crystal  space group  theory  ideal solar cell efficiency for a 0.5 μm thick absorber with direct absorption only [%]
Tl3LaBi2Te6  C2/m  ML-r²SCAN+rVV10 shifted to the HSE06 gap  19
Rb2PuInNiI2Br6  P21/c  ML-r²SCAN+U+rVV10 shifted to the HSE06 gap  16
ReICl3  C2/m  ML-r²SCAN+rVV10 shifted to the HSE06 gap  21
Na10Lu2Sc3Tl5O20  I222  ML-r²SCAN+U shifted to the HSE06 gap  5
SrTiN2  I41/amd  ML-r²SCAN shifted to the HSE06 gap  28
CuRhSe2  R-3m  ML-r²SCAN shifted to the HSE06 gap  11
CaNiO2  Fd-3m  ML-r²SCAN+U shifted to the HSE06 gap  0
Cu3NbSe2S2  Cmm2  ML-r²SCAN shifted to the HSE06 gap  4
Te18H20CuN6O14  P-1  ML-r²SCAN+rVV10 shifted to the HSE06 gap  4
Cs2LaLu2TlBr4Cl8  P-1  ML-r²SCAN+rVV10 shifted to the HSE06 gap  0
Cs2PoO3  Cmc21  ML-r²SCAN shifted to the HSE06 gap  0
Se40H32N2O2  C2  ML-r²SCAN+rVV10 shifted to the HSE06 gap  21
C4H14N2Te6Se2Zn  C2/c  ML-r²SCAN+rVV10 shifted to the HSE06 gap  23
Ba3Pu4O12  Im-3  ML-r²SCAN shifted to the HSE06 gap  9
IrSbS4  C2/m  ML-r²SCAN+rVV10 shifted to the HSE06 gap  18
KTlSrBr6  P-31c  ML-r²SCAN+rVV10 shifted to the HSE06 gap  4